Estimates, from a fitted model

Columns: ML-estimated electrical resistivity [μΩ cm]; ML-estimated enthalpy of formation from the elements [eV/atom]; ML-estimated Young's modulus E [gigapascals]; ML-estimated volume per atom [Å³]; ML-estimated coefficient of thermal conductivity [W/(cm K)]
Pr(Bi3Ru)4 is 255 -0.13 80 26.1 0.0163
KAs2Ru2 is 80 -0.45 68 20.9 0.123
BPdO2 is 14.7 -1.69 154 10.34 0.445
Pt3In4 is 16.9 -0.56 129 19.22 0.453
GeIrPt is 159 -0.32 188 14.80 0.063
Ba3Gd4O is 311 -0.78 33.5 37.4 0.0103
holmium hexaboride is 29.9 -0.44 203 9.71 0.426
YbGa12Os4 is 170 -0.32 164 16.87 0.0450
MgB1.89C0.11 is 17.8 -0.23 271 9.65 0.63
Bi0.94Pd0.06 (R-3m, #166) is 83 -0.01 35.6 31.9 0.095
EuGaPd is 35.2 -0.80 70 21.2 0.224
LaCrAs3 is 142 -0.81 111 20.3 0.051
Ge3Ir is 115 -0.11 140 17.07 0.090
LaIr8.96Si4.04 is 139 -0.67 283 14.90 0.076
LaFeB4 is 80 -0.54 321 10.86 0.130
NaC6 is 12.0 0.03 190 10.43 0.89